Cr0.5Mn1.5Si0.44Pd0.55Bi0.01 datasheet
ML-estimated linear thermal expansion coefficient (typ.): 12.4 10⁻⁶/K

N1 O4 Sm1 datasheet
ML-estimated linear thermal expansion coefficient (typ.): 13.0 10⁻⁶/K